crystal, space group, system, method, remark, result
La2W3O12 (lanthanum tungsten oxide), C2/c, -, ML-r2SCAN meta-GGA, -, polaron binding energy for electrons 254 meV
Zn-Ni-Al compound ZnNiAl3, P4/nmm, -, ML-r2SCAN meta-GGA, -, spectral reflectance R(λ) at 633 nm 63.2 %
ScLiSe2 (scandium lithium selenide), P212121, magnesium replacing scandium, ML-DD-RSH-CAM, further charges may be stable, Ec − ε(0/−) 2.07 eV
Zr-Ni-Pd compound Zr2NiPd, Amm2, -, ML-r2SCAN meta-GGA, -, ⟨ε2^inter⟩ (800–2500 nm) 43.5
BaTm2ZnO5 (barium thulium zinc oxide), P4/mbm, -, ML-r2SCAN meta-GGA, 4f levels left out, rate of change of the band gap with pressure 0 meV/GPa
Mg(BRh4)3, P63/m, -, ML-r2SCAN meta-GGA, -, electronic density of states at the Fermi level N(EF) 0.95 per eV per atom
Na2OsF7 (sodium osmium fluoride), P21/c, (001) surface, ML-r2SCAN meta-GGA, -, predicted band gap energy at the crystal face 1.86 eV
"P212121 BaSiO3(001) on Cmcm BaZnOS(011), fit 2", -, -, ML-r2SCAN+rVV10, -, minimum interfacial distance 2.16 Å
SrPbTeO6, P312, "nitrogen replacing oxygen, under the most favorable growth conditions for the defect", ML-r2SCAN with HSE06 band edges, further charges may be stable, formation energy at the VBM for charge state 0 4.70 eV
CuTa2RhO6 (copper tantalum rhodium oxide), Cmmm, -, ML-r2SCAN+U, -, minimum unscreened plasma energy over polarizations 0.89 eV
Pb(111)/TiO2(100) (rutile type) stack, -, -, ML-r2SCAN+rVV10, this method failed a lab check, Wad (capped at 2γ_metal) 0.405 J m⁻²
Nb-Mo-Ir compound Nb6Mo3Ir, P21/m, -, ML-r2SCAN meta-GGA, -, resistivity–mean free path product along the best axis 11.2 ×10⁻¹⁶ Ω m²
Er2InBiPd4Pt3, Amm2, -, ML-r2SCAN meta-GGA, -, ε2 at 3 eV excluding the intraband (Drude) term 12.4
Na9Tl3InS9, P1, -, ML-r2SCAN+rVV10, -, electron effective mass mn* (density of states) 1.84 m0
BaCO3, R3m, -, ML-r2SCAN meta-GGA, -, highest phonon frequency ω_max 1551 cm⁻¹
C6H8Cl8N4Pt, Pnnm, -, ML-r2SCAN with spin–orbit coupling, -, spin-orbit-induced spin splitting in the conduction band 0.0 meV